Surrogate-model predictions

{"compound": "beta-Ga2O3", "system": "nearest-neighbor pair of a Si atom occupying a Ga site and Hf on the Ga site", "method": "ML-predicted HSE06", "fixed-charge binding energy (q = +2) [eV]": -0.28}
{"compound": "alpha-Al2O3", "space_group": "R-3c", "system": "hafnium replacing an aluminum atom next to a P_Al substitution", "method": "estimated HSE06", "remark": "shallow levels aren't counted", "+3/+1 charge-state transition energy above the VBM [eV]": 3.96}
{"compound": "zinc-blende GaAs", "system": "nearest-neighbour pair of one Cr atom in an interstitial position and Ba occupying one Ga site", "method": "surrogate HSE06", "binding energy (positive if they attract) (Ba_Ga(-1) + Cr_i(0) → Ba_Ga–Cr_i(-1)) [eV]": 0.29}
{"compound": "SiC", "system": "Cl substituting C and migrating via a C vacancy, q = 0, 3C", "method": "ML-estimated HSE06", "migration barrier [eV]": 3.89}
{"compound": "A-La2O3", "system": "C on La's site next to Re on La's site", "method": "ML-predicted HSE06", "remark": "shallow levels aren't counted", "(-1/-3) level measured from the valence band maximum [eV]": 3.98}
{"compound": "monoclinic HfO2", "system": "Na-on-Hf substitution paired with Sn on the Hf sublattice at nearest-neighbour distance", "method": "ML-predicted HSE06", "binding energy, neutral complex from neutral partners [eV]": 0.31}
{"compound": "wurtzite AlN", "system": "Be interstitial adjacent to the Ta-on-Al substitution", "method": "ML-predicted HSE06", "remark": "shallow levels aren't counted", "0/-1 thermodynamic level (from VBM) [eV]": 5.32}
{"compound": "cubic diamond (C)", "system": "nearest-neighbor pair of a Mn interstitial and interstitial C", "method": "estimated HSE06", "binding energy with pair and constituents neutral [eV]": 5.68}
{"compound": "silicon", "system": "interstitial Fe paired with an extra, interstitial Mn atom", "method": "estimated HSE06", "remark": "shallow levels aren't counted", "transition level below conduction band (+2/+1) [eV]": 0.8}
{"compound": "bulk 2H-WS2", "system": "P atom occupying a W site paired with Zn substituting for W", "method": "ML-predicted HSE06", "binding energy in the neutral charge state [eV]": 0.44}
{"compound": "In2O3", "system": "N_int^-3, bixbyite", "method": "ML-predicted HSE06", "migration barrier [eV]": 2.04}
{"compound": "wurtzite GaN", "system": "nearest-neighbour configuration of Li substituting for Ga and one Ag atom in place of a host Ga atom", "method": "ML-HSE06", "remark": "shallow levels aren't counted", "transition level above valence band (-2/-3) [eV]": 1.85}
{"compound": "GaSb", "space_group": "F-43m", "system": "migration of interstitial Ar, zinc-blende, charge 0", "method": "ML-r2SCAN", "migration barrier [eV]": 0.98}
{"compound": "wurtzite ZnO", "system": "one F atom in an interstitial position in the first coordination shell of a single C atom replacing O", "method": "ML-predicted HSE06", "binding energy associated with C_O(0) + F_i(-1) → C_O–F_i(-1) [eV]": 0.53}
{"compound": "h-BN", "space_group": "P63/mmc", "system": "interstitial F atom paired with one La atom in place of a host B atom at nearest-neighbour distance", "method": "ML-HSE06", "remark": "shallow levels aren't counted", "+2/+1 level relative to the VBM [eV]": 0.04}
{"compound": "ZrO2", "space_group": "P42/nmc", "system": "migration of interstitial Pt, tetragonal, charge +2", "method": "estimated r2SCAN", "migration energy [eV]": 2.3}
{"compound": "GaP", "system": "Br(i)^+1, zinc-blende", "method": "ML-predicted r2SCAN", "kinetic barrier to long-range diffusion [eV]": 1.2}
{"compound": "α-quartz SiO2", "system": "N_O-Se_O pair", "method": "ML-HSE06", "remark": "shallow levels aren't counted", "location of ε(+1/0) above the valence band edge [eV]": 2.97}
{"compound": "zinc-blende SiGe", "system": "In_Ge-H_i pair, an ordered alloy", "method": "estimated HSE06", "pair binding energy at total charge 0 [eV]": 0.72}